Estimates for ideal, clean interfaces

## LaPt₂(110) on a Mg(0001) substrate
estimated r²SCAN+rVV10 results
work of interfacial separation: 2.45 J/m^2